Estimates for ideal, clean interfaces

In (101)/CsAgO (100) | ML-r²SCAN+rVV10 (remark: this method failed a lab check: work of separation) | work of separation (WoS): 0.51 J/m²
TiO (20-1)/Pd3Sn (100) | ML-r²SCAN+rVV10 | work of separation (WoS): 3.13 J/m²
Bi3Se4 (0001)/Ba3SnO (100) | ML-r²SCAN+rVV10 | work of separation (WoS): 1.88 J/m²
Pa-3 PtAs2(100) on Fm-3m NaCl(100) | ML-r²SCAN+rVV10 | work of separation (WoS): 0.22 J/m²